formula; space group; theory; vibrational free energy (600 K) [meV/atom]
cubic Na₃NbSe₄; I4̄3m; ML-r²SCAN+rVV10; -194